A fitted model's guesses for materials that may not exist:

1L ZrS2/HfN(100)
functional: ML-r2SCAN+rVV10 with HSE06 band edges
remark: this method failed a lab check
ΦBn: 0.3 eV

amorphous SiO2/HfO2 stack with an oxide layer whose cations are 75% niobium and 25% lutetium
functional: ML-r2SCAN
remark: a learned potential made the glass; this method failed a lab check; the HfO2 is largely crystalline
Vth change: -0.10 V

Rb2Li4Ag3As3S12 (I-4)
functional: ML-r2SCAN and r2SCAN+rVV10
static εr: 8

Ca1 Li4 P2 (R-3m, No. 166), (0001) slab
functional: ML-r2SCAN
ionization potential: 3.2 eV

Ni2 O7 P2 (Cc, No. 9)
functional: ML-r2SCAN+U
E_form: -2.1 eV/atom

In0.1875Ga0.8125As0.25Sb0.75/In0.1875Al0.8125As0.6875Sb0.3125 on InAs(001)
functional: ML-HSE06 + SOC
remark: this method failed a lab check
hole barrier from In0.1875Ga0.8125As0.25Sb0.75 into In0.1875Al0.8125As0.6875Sb0.3125: 0.5 eV

amorphous Sc0.7Ta0.3O1.8 on 4H-SiC
functional: ML-r2SCAN with hybrid band edges
remark: a learned potential made the glass; this method failed a lab check
electron barrier from 4H-SiC into Sc0.7Ta0.3O1.8: 0.5 eV

Mo14 W1 (I4/m, No. 87)
functional: ML-r2SCAN, quasi-harmonic to first order
mean linear thermal expansion coefficient at 300 K from r2SCAN: 5 ppm/K